monoclinic Ga4Hg9H6Au2O24 (C2/c) by ML-r2SCAN+rVV10 -> hole density of states mass 6.2 m_e
rhombohedral Cs2SrSb4O12 (R-3) by ML-r2SCAN+rVV10 -> hole density of states mass 13.9 m_e
monoclinic Cu5V2O10 (P21/c) by ML-r2SCAN meta-GGA -> hole density of states mass 6.7 m_e
cubic Cs6Os2PdBr6Cl12 (Fm-3m) by ML-r2SCAN+rVV10 -> hole density of states mass 5.3 m_e
triclinic PbKO2 (P-1) by ML-r2SCAN meta-GGA -> hole density of states mass 6.0 m_e
RbK2LiPb4 (Cmcm) by ML-r2SCAN meta-GGA -> hole density of states mass 1.02 m_e
cubic Al2GeF6 (Fm-3m) by ML-r2SCAN meta-GGA -> hole density of states mass 7.3 m_e
PbPa2O6 (P-31m) by ML-r2SCAN meta-GGA -> hole density of states mass 1.01 m_e
monoclinic CsRb4CeI7Cl2 (Pm) by ML-r2SCAN+rVV10 -> hole density of states mass 3.9 m_e
monoclinic AgBi2S3F (P21/m) by ML-r2SCAN meta-GGA -> hole density of states mass 1.89 m_e
monoclinic Be2NiTa2O8 (C2/c) by ML-r2SCAN+U -> hole density of states mass 4.5 m_e
triclinic AgMgF5 (P-1) by ML-r2SCAN meta-GGA -> hole density of states mass 9.9 m_e
triclinic (H3S)(HF)3F (P-1) by ML-r2SCAN+rVV10 -> hole density of states mass 10.8 m_e
monoclinic C7H8BrNO2S (P21/c) by ML-r2SCAN meta-GGA -> hole density of states mass 8.3 m_e
triclinic C13H22TeAs2 (P-1) by ML-r2SCAN+rVV10 -> hole density of states mass 8.4 m_e
Ni(CO3)(O2) (P1) by ML-r2SCAN+U+rVV10 -> hole density of states mass 13.5 m_e
monoclinic ordered Sr0.5Ca2.5Sb2 (C2/m) by ML-r2SCAN+rVV10 -> hole density of states mass 0.63 m_e
Ac2H4Po (R-3m) by ML-r2SCAN meta-GGA -> hole density of states mass 2.29 m_e
ScRhO3 (C2) by ML-r2SCAN meta-GGA -> hole density of states mass 5.7 m_e
triclinic HgLa4Cu6S10 (P-1) by ML-r2SCAN meta-GGA -> hole density of states mass 2.42 m_e
orthorhombic lithium uranate (Pccn) by ML-r2SCAN meta-GGA -> hole density of states mass 4.3 m_e
hexagonal CsCr3Te3 (P63/m) by ML-r2SCAN meta-GGA -> hole density of states mass 8.0 m_e
Cs2TlRh3F12 (R-3m) by ML-r2SCAN meta-GGA -> hole density of states mass 8.8 m_e
tetragonal Ba4Sc2Hf2O11 (P4/mmm) by ML-r2SCAN meta-GGA -> hole density of states mass 3.75 m_e
cubic Sr2SmSbO6 (Fm-3m) by ML-r2SCAN meta-GGA -> hole density of states mass 7.4 m_e
Ba2YAg2SbTe2Se4 (Cmcm) by ML-r2SCAN+rVV10 -> hole density of states mass 1.17 m_e
monoclinic Ca3Lu2O5Se (P2) by ML-r2SCAN meta-GGA -> hole density of states mass 2.93 m_e
MoAsH10AuO10 (P-421c) by ML-r2SCAN+rVV10 -> hole density of states mass 14.9 m_e
trigonal KAlSn5 (P3121) by ML-r2SCAN+rVV10 -> hole density of states mass 0.85 m_e
orthorhombic Ba2Al2O5 (Pna21) by ML-r2SCAN meta-GGA -> hole density of states mass 10.6 m_e
trigonal LiCdPaAt6 (P-31c) by ML-r2SCAN+rVV10 -> hole density of states mass 12.6 m_e
monoclinic C2H6Rh2O2 (P21/c) by ML-r2SCAN+rVV10 -> hole density of states mass 4.2 m_e